Formula; Symmetry; System; Method; Remark; Result
Nb-V-Mn compound NbV5Mn6; Cmmm, #65; (0 2 1) slab; ML-r²SCAN; -; work function 3.85 eV
Bi15S2; P-1; -; ML-HSE06; -; estimated band gap 0.00 eV
Al18 Cr2 Ge1 Pd15; P1, #1; -; ML-r2SCAN+rVV10; -; bulk elastic modulus 149 GPa
indium; I4/mmm, #139; dilute As impurity; ML-r²SCAN; -; solution enthalpy referenced to the pure solute element 0.44 eV
Ti-Ni-Rh compound Ti6NiRh; I4/mmm, #139; -; ML-r²SCAN; -; plasma frequency 3.11 eV
ZrNb10V8In; R3m; -; ML-r²SCAN; -; formation enthalpy 0.05 eV atom⁻¹
hexagonal V2AlC(0001)/hexagonal MgB2(10-10) junction, lattice match 3; -; -; ML-r2SCAN+rVV10; this method failed a lab check; separation work 6.04 J m⁻²
β-AlGaO3–β-AlGa0.75In0.25O3 heterointerface grown on β-Ga2O3(−201); -; -; an ML model of a dielectric-dependent hybrid + spin-orbit coupling; this method failed a lab check; electron barrier from β-AlGaO3 into β-AlIn0.25Ga0.75O3 -0.18 eV
Ba3 Bi1 O7 Sb1; P4_32_12, #96; -; ML-HSE06; -; estimated band gap 3.00 eV
PbWO4(001) with a NiAl(110) overlayer; -; -; ML-r2SCAN+rVV10; this method failed a lab check; ideal work of separation (W_sep) 0.64 J m⁻²
rubidium cerium vanadium oxide (RbCeVO5); C2/c, #15; (1 1 1) slab; ML-r²SCAN; -; surface energy γ 0.54 J m⁻²
amorphous Ta0.67Si0.33OxNy (N/(N+O) = 0.16); -; -; ML-r2SCAN+rVV10; a learned potential made the glass; ρ 6.31 g/cm^3